Estimates for ideal, clean interfaces

When Ta2C (01-11) (P-3m1) on a ZrMo2 (111) (Fd-3m) substrate is calculated with ML-estimated r2SCAN+rVV10, the W_sep is 4.95 J m-2.
When YPt2 (110) (Fd-3m) on a ZrB2 (0001) (P6/mmm) substrate is calculated with ML-estimated r2SCAN+rVV10, the W_sep is 4.32 J m-2.
When P-6m2 WN(10-10) on P6/mmm LaGa2(10-11) is calculated with ML-estimated r2SCAN+rVV10, the W_sep is 1.84 J m-2.
When BaSiF6 (11-20) (R-3m) on a SrF2 (111) (Fm-3m) substrate is calculated with ML-estimated r2SCAN+rVV10, the W_sep is 0.49 J m-2.
When P63/mmc Dy(10-11) on R-3 YI3(0001) is calculated with ML-estimated r2SCAN+rVV10 (remark: this method failed a lab check: work of separation), the W_sep is 0.72 J m-2.
When RuAl (110) (Pm-3m) on a Ba3In2O6 (001) (I4/mmm) substrate is calculated with ML-estimated r2SCAN+rVV10 (remark: this method failed a lab check: work of separation), the W_sep is 1.42 J m-2.
We ran ML-estimated r2SCAN+rVV10 on Er2O2Se (0001) (P-3m1) on a ScAl3C3 (0001) (P63/mmc) substrate and found that its W_sep is 1.53 J m-2.
We ran ML-estimated r2SCAN+rVV10 on O-ended PdCoO2 (0001) (delafossite type) with a Sr (111) overlayer (remark: this method has passed no lab check, and failed one on pairs that react) and found that its W_sep is 4.67 J m-2.